Surrogate-model predictions for real and hypothetical materials

- ZnGa2Al2 [Ibam, orthorhombic]: ML-r2SCAN ΔE_f 0.09 eV atom⁻¹
- Y2Pd3GaSn4 [P-4m2, tetragonal]: ML-PBEsol ΔE_f -0.63 eV atom⁻¹